ML-r2SCAN meta-GGA predicts that PtMgCrV (Pmmm, no. 47) has a plasma frequency of 3.75 eV. ML-r2SCAN meta-GGA predicts that Sr3InAlSn2 (Imm2) has a shear modulus of 26.3 GPa. ML-r2SCAN meta-GGA predicts that non-crystalline Ti-Si-P-B (19 at.% Si, 19 at.% P and 12 at.% B, balance Ti) (remark: a learned potential made the glass) has a density of 4.34 g/cm³. ML-r2SCAN meta-GGA gives VSiBi2Pt3Rh2 (011) (P1, no. 1) a work function of 4.34 eV. ML-r2SCAN meta-GGA gives TmLaCs2S4 (Fmm2, no. 42) an electronic permittivity by r2SCAN of 4.55. ML-r2SCAN meta-GGA predicts that amorphous SiO2/HfO2 with an oxide layer of 75% Ho and 25% Sm (remark: a learned potential made the glass; this method failed a lab check; the HfO2 is largely crystalline) has a threshold shift of -0.382 V. ML-r2SCAN+U predicts that Sc7V9O24 (P1) (remark: without LO-TO splitting) has a highest zone-center phonon frequency of 697 cm⁻¹. ML-HSE06 hybrid DFT gives IrCd3O6 (P2_1/c, no. 14) an electronic permittivity of 7.03. an ML model of the study of adsorption in HSE06+D4 (starting from r2SCAN's structures) gives the (0001) surface of Co2Al2Si (P-3m1) an adsorption energy of OH by HSE06+D4 of -1.32 eV. ML-r2SCAN, from the Fermi surface gives In2MgTl6 (R-3m, no. 166) a mean plasma frequency of 6.05 eV. ML-r2SCAN meta-GGA predicts that NbPdDy (Pnma, no. 62) has a plasma frequency of 2.97 eV. ML-r2SCAN meta-GGA gives Na2BeGeO4 (Pc) an electronic permittivity by r2SCAN of 2.74. ML-r2SCAN+rVV10 predicts that Sc(0001) bonded to Hf-ended aluminium diboride-structured HfB2(0001) (remark: this method failed a lab check) has a work of separation of 3.55 J/m². ML-r2SCAN with HSE06's shift predicts that non-crystalline (Hf0.75Zr0.15Si0.1)O2 (remark: a learned potential made the glass; this method failed a lab check) has an estimated Tauc gap of 5.43 eV. ML-r2SCAN with HSE06 band edges predicts that F on O's site in Ca4Mg2W3O12 (P-1) (remark: further charges may be stable) has a transition level above valence band (+1/0) of 1.38 eV. ML-r2SCAN meta-GGA predicts that amorphous Si67Co22Zr11 oxynitride with 60% N (remark: a learned potential made the glass) has a static dielectric constant of 10.2. ML-r2SCAN meta-GGA gives AlZn2CuS4 (010) (Cc, no. 9) (from the bulk band edges) an ionization potential of 5.52 eV. ML-r2SCAN+rVV10 with HSE06 band edges gives the cubic PbSe(110)/cubic InAs(100) interface a valence offset (film less substrate) of 0.01 eV. ML-r2SCAN+rVV10 with HSE06 band edges predicts that the orthorhombic NiGe(101)/hexagonal AlN(0001)B contact, lattice match 2 (remark: this method failed a lab check) has an electron barrier of 2.77 eV. ML-r2SCAN+rVV10 and HSE06 predicts that C14H24Cl12MnN8Se6 (Fm-3m, no. 225) has an electronic permittivity of 3.26. ML-r2SCAN+rVV10 predicts that amorphous Si64Y36 oxynitride with 88% N (remark: a learned potential made the glass) has a formation energy of -1.62 eV/atom. ML-r2SCAN meta-GGA predicts that Va_In^0 in In7Nb6 (C2, no. 5) (In-rich limit) has a formation energy of 1.65 eV. ML-r2SCAN+rVV10 predicts that ScSbTe4 (C2/m, no. 12) has a bulk modulus of 30.0 GPa. ML-r2SCAN+rVV10 predicts that amorphous Bi46La45Y9 oxide (remark: a learned potential made the glass) has a Young's modulus of 55 GPa. ML-r2SCAN meta-GGA predicts that Cr7MoP4N12 (P21/m) has an electronic permittivity of 13.3. ML-r2SCAN meta-GGA gives PtPb4/AlGaSb2(001) an interface energy of 0.46 J/m². ML-r2SCAN meta-GGA predicts that the (001) surface of Cr3PdN (P-4m2) has a surface energy of 1.79 J/m². ML-r2SCAN+rVV10 predicts that the (111) surface of Ho3TlC (Pm-3m) has a work function of 3.91 eV. ML-r2SCAN meta-GGA predicts that GaPTeSe3 (P1) has an electronic permittivity by r2SCAN of 7.54. ML-r2SCAN meta-GGA gives NbDyB4 (10-12) (P6/mmm, no. 191) a surface energy of 2.55 J/m². ML-r2SCAN+rVV10 gives Hg3HfTe2Br6 (P-3m1) a hole mass of 2.05 m_e. ML-r2SCAN meta-GGA predicts that Fe/Ni site exchange in Ni5Fe3 (Cmmm, no. 65) (charge: 0) has an energy to exchange two nearby atoms of 0.17 eV.